A fitted model's guesses for known or invented materials

| compound | symmetry | system | method | E_form [eV] |
|---|---|---|---|---|
| Pb4SrSe5 | R-3m | V_Sr (q = 0), Sr-rich conditions | ML-r²SCAN | 5.3 |
| GaY6Se2S3 | C2/m | V_Ga (q = 0), Ga-rich conditions | ML-r²SCAN+rVV10 | 2.3 |
| TaAgSrS4 | P21/m | V_S (q = 0), S-rich conditions | ML-r²SCAN+rVV10 | 2.8 |
| Sc2TeSe2 | Immm | V_Sc (q = 0), Sc-rich conditions | ML-r²SCAN+rVV10 | 6.6 |